Estimates, from a fitted model

# ML-estimated formation enthalpy [eV/at.]; ML-estimated bulk modulus [GPa]; ML-estimated fusion temperature [K]
Ag0.8C0.2 0.47 95 1000
NaH2NO3 [P21/c] -0.90 20.3 480
PtSe -0.32 104 1500
VTa2 -0.03 188 2500
Li3In3N4 -0.35 112 1400
RhBr3 -0.59 23.5 730
CsTaS3 -1.32 24.0 1300
Cl11RbTa2 -1.62 10.2 570
Ir3Sn -0.17 276 2000
Eu3O5 -3.38 145 2500